Surrogate-model predictions

* Fm-3m Co(111) on Im-3m Na(100): estimated r2SCAN+rVV10 interfacial work of separation 1.35 J/m^2
* film of TiC(100) [Fm-3m] on LaCuO3(11-20) [R-3c]: estimated r2SCAN+rVV10 interfacial work of separation 2.7 J/m^2
* film of TiRe(110) [Pm-3m] on MgGeO3(110) [C2/c]: estimated r2SCAN+rVV10 (remark: this method failed a lab check: work of separation) interfacial work of separation 1.65 J/m^2
* film of ErSb(100) [Fm-3m] on Ti5Si4(001) [P4_12_12]: estimated r2SCAN+rVV10 interfacial work of separation 1.79 J/m^2
* film of SrSn2As2(0001) [R-3m] on PtSi(101) [Pnma]: estimated r2SCAN+rVV10 interfacial work of separation 1.36 J/m^2
* film of TiIr3(110) [Pm-3m] on LaCu2(10-10) [P6/mmm]: estimated r2SCAN+rVV10 interfacial work of separation 4.27 J/m^2
* film of Ru2Si(001) [Pnma] on CaCN2(11-20) [R-3m]: estimated r2SCAN+rVV10 (remark: this method failed a lab check: work of separation) interfacial work of separation 1.06 J/m^2
* film of SmRh(111) [Pm-3m] on Ni(111) [Fm-3m]: estimated r2SCAN+rVV10 interfacial work of separation 3.35 J/m^2
* film of ZrIr3(111) [Pm-3m] on BaNbO3(100) [Pm-3m]: estimated r2SCAN+rVV10 interfacial work of separation 2.72 J/m^2
* film of HfSi2(021) [Cmcm] on Nb21S8(110) [I4/m]: estimated r2SCAN+rVV10 interfacial work of separation 3.86 J/m^2
* film of YSe(100) [Fm-3m] on NdB3O6(10-1) [C2/c]: estimated r2SCAN+rVV10 (remark: this method failed a lab check: work of separation) interfacial work of separation 0.78 J/m^2
* P-62m Pd2Si(10-10) on Pm-3n V3Si(110): estimated r2SCAN+rVV10 interfacial work of separation 4.52 J/m^2
* I-42d AgAlTe2(110) on F-43m GaSb(110): estimated r2SCAN+rVV10 interfacial work of separation 1.01 J/m^2
* film of BaI2(001) [Pnma] on SrGeTeO6(0001) [P312]: estimated r2SCAN+rVV10 interfacial work of separation 1.16 J/m^2
* film of TiO2(100) [P4_2/mnm] on Ca2SnO4(010) [Pbam]: estimated r2SCAN+rVV10 interfacial work of separation 0.79 J/m^2
* film of Ba3SnO(111) [Pm-3m] on Pt(111) [Fm-3m]: estimated r2SCAN+rVV10 interfacial work of separation 3.15 J/m^2
* Fd-3m LiGa(111) on P42/mnm CoGa3(111): estimated r2SCAN+rVV10 interfacial work of separation 1.54 J/m^2
* film of HfSi2(010) [Cmcm] on Li(111) [Im-3m]: estimated r2SCAN+rVV10 interfacial work of separation 2.41 J/m^2
* film of LiF(100) [Fm-3m] on RuGe(100) [P2_13]: estimated r2SCAN+rVV10 interfacial work of separation 0.41 J/m^2
* film of FeNi3(111) [Pm-3m] on Ge2Sb2Te5(0001) [P-3m1]: estimated r2SCAN+rVV10 (remark: this method failed a lab check: work of separation) interfacial work of separation 1.53 J/m^2
* film of Ho2O2Se(01-11) [P-3m1] on HfSe2(0001) [P-3m1]: estimated r2SCAN+rVV10 interfacial work of separation 0.33 J/m^2
* Fm-3m PtIn2(111) on I4/mmm In(101): estimated r2SCAN+rVV10 interfacial work of separation 1.26 J/m^2
* Rh(111)/aluminium diboride-type YB2(10−11) interface: estimated r2SCAN+rVV10 (remark: this method has passed no lab check, and failed one on pairs that react) interfacial work of separation 4.25 J/m^2
* film of Cu3Al(021) [Pmmn] on Ru(10-10) [P6_3/mmc]: estimated r2SCAN+rVV10 interfacial work of separation 4.73 J/m^2